Output of a DFT surrogate for known or invented materials

monoclinic Pd8Si2Te (space group #12) | ML-DFT (r2SCAN) | optical reflectivity R at 650 nm 55.9 %
rhombohedral Sr6P3As (space group #148) | ML-r2SCAN+rVV10 | longitudinal sound velocity 3.86 km s⁻¹
monoclinic La4Cu2Al3 (space group #12) | ML-DFT (r2SCAN) | elastic tensor component C11 80 GPa
LiAl8AgSn6Sb4 (space group P-4m2) | ML-DFT (r2SCAN) | interband contribution to ε2 at 3 eV 19.3